Neural-network predictions.

ML-r2SCAN+rVV10 with HSE06 band edges gives the trigonal SiO2(10-11)/GdBO3(001) [Pnma] interface (remark: 4f levels left out) a valence offset (film less substrate) of -1.12 eV.